Rough figures, taken from calculations and perturbed at random

At the approximate HSE06 level, a single F atom replacing O immediately neighbouring a single Cl atom replacing O in monoclinic ZrO2 (P21/c) shows a +4/+2 level, VBM-referenced of 0.22 eV. At the approximate HSE06 level, H at an interstitial site in the first coordination shell of Hf substituting for Al in alpha-Al2O3 shows a ε(-1/-2) referenced to the valence band edge of 7.85 eV. According to approximate HSE06, the Si_Hf-Ta_Hf complex in monoclinic HfO2 (P21/c) (remark: some electrons of Si_Hf–Ta_Hf(-2) may be the host's own; some electrons of Si_Hf–Ta_Hf(-3) may be the host's own) has a -2/-3 level, VBM-referenced of 4.96 eV.